Calculated results with some random noise added

{"compound": "polar orthorhombic HfO2", "system": "nearest-neighbour configuration of a single Si atom replacing Hf and the Hf monovacancy", "method": "approximate HSE06", "remark": "the host may rearrange around Si_Hf–v_Hf(-2); Si_Hf–v_Hf(-4) may not be converged", "-2/-4 charge-state transition energy above the VBM [eV]": 2.32}